These calculated values have been blurred a little, so none is exact

S on O moving with a neighbouring V_O with charge +2 in Al2O3 [C2/m] (θ-phase) was studied in approximate HSE06, where its activation energy for migration (along [0 1 0]) equals 2.1 eV.